Surrogate-model predictions

ML-estimated r²SCAN+rVV10 predicts that Mo<sub>3</sub>Ge(100) [Pm-3n]/Ni<sub>2</sub>Si(001) [Pnma] has a work of separation of 4.58 J/m2.
ML-estimated r²SCAN+rVV10 gives Hf(10-10) [P6<sub>3</sub>/mmc]/LuPO<sub>4</sub>(110) [I4<sub>1</sub>/amd] (remark: this method failed a lab check: work of separation) a work of separation of 1.38 J/m2.
ML-estimated r²SCAN+rVV10 predicts that Fm-3m Co(110) on F-43m InP(110) (remark: this method failed a lab check: work of separation) has a work of separation of 2.7 J/m2.
ML-estimated r²SCAN+rVV10 gives CoPt(001) [P4/mmm]/InS(010) [Pnnm] (remark: this method failed a lab check: work of separation) a work of separation of 2.89 J/m2.
ML-estimated r²SCAN+rVV10 gives the Mg(0001)/LiCl(110) (rock salt type) interface (remark: this method failed a lab check: a work of adhesion's change between two substrates) a work of separation of 0.3 J/m2.
ML-estimated r²SCAN+rVV10 gives YPt<sub>2</sub>(111) [Fd-3m]/Bi<sub>2</sub>Se<sub>3</sub>(0001) [R-3m] (remark: this method failed a lab check: work of separation) a work of separation of 1.97 J/m2.
ML-estimated r²SCAN+rVV10 gives HfGe<sub>2</sub>(001) [Cmcm]/ScS(100) [Fm-3m] a work of separation of 1.44 J/m2.
ML-estimated r²SCAN+rVV10 gives BaCl<sub>2</sub>(001) [Pnma]/RbDyO<sub>2</sub>(10-14) [R-3m] a work of separation of 0.64 J/m2.
ML-estimated r²SCAN+rVV10 predicts that Au(110) [Fm-3m]/Sc<sub>5</sub>Si<sub>3</sub>(10-10) [P6<sub>3</sub>/mcm] has a work of separation of 3.6 J/m2.
ML-estimated r²SCAN+rVV10 predicts that NdZn(110) [Pm-3m]/PdCoO<sub>2</sub>(0001) [R-3m] has a work of separation of 4.48 J/m2.
ML-estimated r²SCAN+rVV10 predicts that W(100) [Im-3m]/PdAs<sub>2</sub>(100) [Pa-3] has a work of separation of 3.77 J/m2.
ML-estimated r²SCAN+rVV10 predicts that P-3m1 Sb2Te(0001) on R-3m NaN3(01-12) (remark: this method failed a lab check: work of separation) has a work of separation of 0.23 J/m2.
ML-estimated r²SCAN+rVV10 gives Pm-3m Cu3Au(110) on I4/m Zr5Te4(100) a work of separation of 1.29 J/m2.
ML-estimated r²SCAN+rVV10 gives R-3m KLuS2(0001) on Pmn21 Cu2CdSiSe4(010) a work of separation of 0.38 J/m2.
ML-estimated r²SCAN+rVV10 gives LaSn<sub>3</sub>(110) [Pm-3m]/SrHg(111) [Pm-3m] a work of separation of 1.5 J/m2.
ML-estimated r²SCAN+rVV10 predicts that Sr<sub>3</sub>SiO(010) [Pnma]/GeAsSe(001) [Pnna] has a work of separation of 0.75 J/m2.
ML-estimated r²SCAN+rVV10 predicts that MgAl<sub>2</sub>C<sub>2</sub>(0001) [P-3m1]/PbTiO<sub>3</sub>(100) [P4mm] has a work of separation of 2.03 J/m2.
ML-estimated r²SCAN+rVV10 predicts that Zn(0001) [P6<sub>3</sub>/mmc]/Au(110) [Fm-3m] has a work of separation of 2.19 J/m2.
ML-estimated r²SCAN+rVV10 predicts that PrMg(110) [Pm-3m]/TaC(100) [Fm-3m] has a work of separation of 2.22 J/m2.
ML-estimated r²SCAN+rVV10 gives C(100) [Fd-3m]/ZnS(110) [F-43m] a work of separation of 2.45 J/m2.
ML-estimated r²SCAN+rVV10 predicts that ZrB<sub>2</sub>(10-11) [P6/mmm]/HgCdTe<sub>2</sub>(001) [P-4m2] [zincblende (100)] (remark: this method failed a lab check: work of separation) has a work of separation of 1.38 J/m2.
ML-estimated r²SCAN+rVV10 gives CaMoO<sub>4</sub>(101) [I4<sub>1</sub>/a]/ZnCN<sub>2</sub>(110) [I-42d] a work of separation of 0.94 J/m2.
ML-estimated r²SCAN+rVV10 gives MnPt(101) [P4/mmm]/LuPO<sub>4</sub>(110) [I4<sub>1</sub>/amd] (remark: this method failed a lab check: work of separation) a work of separation of 0.93 J/m2.
ML-estimated r²SCAN+rVV10 gives NbAs(001) [I4<sub>1</sub>md]/Zn(0001) [P6<sub>3</sub>/mmc] a work of separation of 3.11 J/m2.